These calculated values have been blurred a little, so none is exact.

For the unrelaxed work of separation for the amorphous HfO2–crystalline TaWN2 interface (remark: a learned potential made the glass), the approximate r2SCAN meta-GGA value is about 2.29 J m⁻².
Going by approximate r2SCAN meta-GGA, the unrelaxed work of separation for the amorphous HfO2–crystalline Ti interface (remark: a learned potential made the glass) should be 4.27 J m⁻².
Within the approximate r2SCAN meta-GGA approximation, the unrelaxed work of separation for the amorphous HfO2–crystalline Mo3Ag interface, interfacial oxygen 7 nm⁻² (remark: a learned potential made the glass) takes the value 3.06 J m⁻².
Note on a Rh(100) contact to 1L GeSe (remark: the sheet didn't stay whole): unrelaxed work of separation W_sep with approximate r2SCAN+rVV10 is about 3.5 J m⁻².
We consider Cd3W on amorphous SiO2 (remark: a learned potential made the glass), for which the approximate r2SCAN meta-GGA unrelaxed work of separation is 0.21 J m⁻².
